Estimated by a model fitted to DFT

ML-predicted HSE06 predicts that a V_Al vacancy beside substitutional C on the Al sublattice in theta-Al2O3 (space group C2/m) (remark: shallow levels aren't counted) has a -1/-2 level relative to the VBM of 1.97 eV.